Estimates, from a fitted model

# ML-estimated E_g [eV]; ML-estimated coefficient of thermal conductivity [W/m·K]; ML-estimated Debye temperature [K]; ML-estimated atomic volume Ω [Å³]; ML-estimated bulk modulus [gigapascals]
Li2PSe3: 2.7, 1.64, 228, 20.8, 32
K0.8Rb0.2Cl: 8.2, 2.98, 212, 32.3, 18
Cu1.85Zn1.0388Cd0.0212Sn1.02S4.07: 1.5, 3.85, 306, 20.1, 70
KEuSnS4: 1.5, 1.27, 192, 26.8, 27
Mg1.5Cu0.5O3 (#167): 1.9, 6.7, 627, 9.97, 140
Ga0.85Al0.15Sb: 0.9, 12.1, 273, 28.6, 58
KRbP2PbS7: 2.5, 0.62, 195, 26.1, 20
La5P2S9Cl3: 3.1, 1.23, 261, 24.5, 50
Ba3Li6FeSn3S13: 1.9, 1.24, 276, 22.5, 42
LaKTeO: 3.0, 2.47, 205, 27.4, 42
La2PbS6Ti (#14): 1.1, 0.67, 264, 23.1, 58
AlRuSbO6: 1.7, 10.9, 631, 10.31, 210
Sr3P0.02V1.98O8: 3.8, 2.18, 387, 14.29, 77
Pr2BrON3: 2.6, 2.76, 284, 17.84, 64
Sr1.5Ba0.5GdInTe5: 1.4, 0.61, 173, 34.2, 32
Ca2HN0.95C0.05: 2.0, 3.98, 501, 16.37, 61
Na0.92K0.08SnP: 1.0, 2.30, 272, 26.0, 34
SrScCu0.99Tl0.01S3: 2.2, 1.72, 330, 20.0, 67
ErS4Bi2Cl: 1.4, 0.69, 217, 23.9, 50
Tl6Zn2SI8: 2.7, 0.274, 106, 36.5, 16
NaBr0.98I0.02: 6.8, 2.14, 216, 27.1, 20
Sr3BiH3S3: 1.3, 1.42, 231, 22.2, 34
GeSbTe3: 0.43, 0.69, 174, 31.3, 35
AgMg2S4Sc (#121): 2.6, 1.75, 309, 20.7, 67